crystal & space group & case & theory & remark & result \\
\hline
Mg$_{3}$Cr–a-Al$_{2}$O$_{3}$ interface & - & - & ML-DFT-r2SCAN & a learned potential made the glass & unrelaxed work of adhesion 1.64 J/m2 \\
In$_{2}$PtSe$_{5}$ & P$\bar{3}$m1 & (11$\bar{2}$0) surface plane & ML-r²SCAN+rVV10 & - & γ$_{surf}$ 0.76 J/m2 \\
Hf$_{3}$Zn$_{2}$B$_{6}$Ru$_{11}$Rh$_{4}$ & P1 & - & ML-DFT-r2SCAN & - & E$_{form}$ -0.48 eV per atom \\
PdNi$_{3}$La$_{2}$Sb$_{4}$ & P$\bar{4}$m2 & - & ML-DFT-r2SCAN & - & E$_{form}$ -0.79 eV per atom \\
amorphous Si52Ca25Mg14Na9 oxide & - & - & ML-r²SCAN with HSE06's shift & a learned potential made the glass; this method failed a lab check & predicted E$_{g}$ (Tauc) 6.17 eV \\
NiNaF$_{5}$ & P$\bar{1}$ & - & ML-PBEsol+U & - & electronic contribution to the dielectric constant 3.03 \\
Rh6Ni5Bi & Cmmm & - & ML-DFT-r2SCAN & - & predicted E$_{gap}$ 0.00 eV \\
Cu$_{3}$Rh$_{2}$Sr & Cmcm & - & ML-DFT-r2SCAN & - & E$_{form}$ -0.12 eV per atom \\
Be$_{3}$CdSe$_{4}$ & P$\bar{4}$3m & (100) surface plane, from the bulk band edges & ML-DFT-HSE06 & - & ionization potential (IP) 6.01 eV \\
MnInBiTe4 & I-4 & - & ML-DFT-HSE06 & - & electronic contribution to the dielectric constant 10.0 \\
Tl2Ti5O11 & C2/m & at 300 K & ML-r²SCAN+U & - & lattice thermal conductivity without isotope scattering 1.90 W m-1 K-1 \\
Al$_{0.9375}$Ga$_{0.0625}$As$_{0.625}$P$_{0.375}$/Zn$_{0.625}$Cd$_{0.375}$S$_{0.8125}$Se$_{0.1875}$ heterojunction, pseudomorphic on ZnSe(110) & - & - & ML-HSE06+SOC & this method failed a lab check & E$_{c}$(second layer) - E$_{c}$(first layer) -0.37 eV \\
Pd$_{3}$ZnBe$_{2}$ & P6$_{3}$/mmc & - & ML-DFT-r2SCAN & - & room-temperature resistivity 8.1 micro-ohm cm \\
Bi$_{3}$Zn$_{3}$K$_{2}$ & P6$_{3}$/mcm & - & ML-r²SCAN+rVV10 & - & plasma energy ħω_p 2.24 eV \\
Ga$_{4}$ZnCo & Ibam & - & ML-DFT-r2SCAN & - & plasma energy ħω_p 4.02 eV \\
amorphous Sb44S38Te18 & - & - & ML-DFT-r2SCAN & a learned potential made the glass & zero-frequency dielectric constant 32.2 \\
AlVB$_{4}$ & P$\bar{6}$m2 & - & ML-DFT-PBEsol & - & K$_{0}$ 222 GPa \\
Fr$_{2}$UO$_{14}$N$_{4}$ & P2$_{1}$/c & - & ML-DFT-r2SCAN & - & ion-clamped dielectric constant (r²SCAN) 2.52 \\
Cd$_{4}$AsPI$_{2}$ & Pc & (100) surface plane & ML-r²SCAN+rVV10 & - & γ$_{surf}$ 0.36 J/m2 \\
a-Al$_{0.67}$Ge$_{0.33}$O$_{1.665}$ & - & - & ML-r²SCAN+rVV10 & a learned potential made the glass & modulus of elasticity 130 GPa \\
NiNa$_{2}$Si$_{4}$O$_{10}$ & P$\bar{1}$ & - & ML-r²SCAN+U+rVV10 & - & K$_{0}$ 59 GPa \\
C$_{19}$H$_{15}$Hf$_{3}$O$_{2}$ & P$\bar{1}$ & - & ML-r²SCAN+rVV10 & - & m$_{h}$ 7.6 m_0 \\
Zn$_{5}$Ga$_{5}$Au$_{2}$ & C2/m & - & ML-DFT-r2SCAN & - & room-temperature resistivity 16.8 micro-ohm cm \\
Nb(110) on ZrSiO4(101) (zircon structure) & - & - & ML-r²SCAN+rVV10 & this method failed a lab check & reversible work per unit area to separate the interface into two free surfaces 1.81 J/m2 \\
CuZn(110) on SrF2(111) (fluorite structure) & - & - & ML-r²SCAN+rVV10 & this method failed a lab check & reversible work per unit area to separate the interface into two free surfaces 0.40 J/m2 \\
SiZrO4 & I41/a & (114) surface & ML-DFT-r2SCAN & - & ionization potential (IP) 7.47 eV \\
Ga$_{3}$La$_{2}$P$_{3}$As$_{2}$ & P$\bar{1}$ & (2$\bar{1}$0) surface plane & ML-r²SCAN+rVV10 & - & γ$_{surf}$ 0.84 J/m2 \\
largely disordered Au$_{3}$Al–a-ZrO$_{2}$ interface, with 7 interfacial O atoms per nm² & - & - & ML-DFT-r2SCAN & a learned potential made the glass & unrelaxed work of adhesion 4.45 J/m2 \\
double-layer CaSnI$_{6}$ & - & - & ML-r²SCAN+rVV10 & this method failed a lab check & energy per unit area required to separate the layers 0.206 J/m2 \\
InCoSiSnGe & P3m1 & - & ML-DFT-r2SCAN & - & predicted E$_{gap}$ 0.00 eV \\
CoP3O9 & Pccn & - & ML-r²SCAN+U & - & m$_{e}$* 22.9 m_0 \\
C1 Hg1 N2 Sc6 Te2 & R3m & - & ML-DFT-r2SCAN & - & predicted E$_{gap}$ 0.00 eV \\